Surrogate-model predictions (not simulated directly):

glassy AlSiGeOxNy (Al:Si:Ge = 51:34:15, O:N = 87:13)
functional: ML-DFT (r2SCAN)
remark: a learned potential made the glass
static dielectric constant ε_0: 7.30

SmZn2CuS5 in No. 115
functional: ML-DFT (r2SCAN)
bulk modulus: 77 GPa

non-crystalline W0.42Mo0.28Zn0.23B0.07
functional: ML-DFT (r2SCAN)
remark: a learned potential made the glass; the modulus is about 15% above a fully relaxed glass's
E: 181 GPa

film of orthorhombic SnS(100) on fcc Ni(110)
functional: ML-r2SCAN+rVV10
remark: this method failed a lab check
work per unit area to separate the interface into two free surfaces: 2.36 J/m^2